To the reader: each result here is what a machine-learned model estimates the named functional would give, not a calculation or measurement. Some random noise has been added.

The predicted association energy (energy released on pairing, with all species neutral) for a vacancy on the O sublattice adjacent to the Bi-on-O substitution in Cu2O, using surrogate HSE06, is about 0.8 eV.
Applied to substitutional Au on the Si site and the Co interstitial side by side in zircon, ZrSiO4, surrogate HSE06 gives the defect binding energy (pair and separate parts all uncharged, positive means bound) as about 5.4 eV.
Method: surrogate HSE06; property: neutral-state binding energy; structure: the Li interstitial next to one S atom in place of a host Te atom in zinc-blende ZnTe; value: 0.77 eV.
For the defect binding energy (pair and separate parts all uncharged, positive means bound) for an interstitial Na atom next to the H_O substitutional defect in SnO2, the surrogate HSE06 value is about 1.2 eV.
Based on surrogate HSE06, the neutral binding energy (referenced to the two isolated neutral defects, positive if pairing is favoured) for vanadium occupying one Zn site and the Pd_Zn substitutional defect on neighbouring sites in zinc-blende ZnTe is estimated at about 1.6 eV.
